Typical value at room temperature, ML-estimated Young's modulus of Ge0.5Sn0.5O2 [P42/mnm]: 348 GPa

For VCoNi: ML-estimated modulus of elasticity ≈ 251 GPa

Panel (b): BaNaO, room-temperature ML-estimated Young's modulus 19.7 GPa.

Nb7Ir6 is associated with an ML-estimated elastic modulus of 245 gigapascals.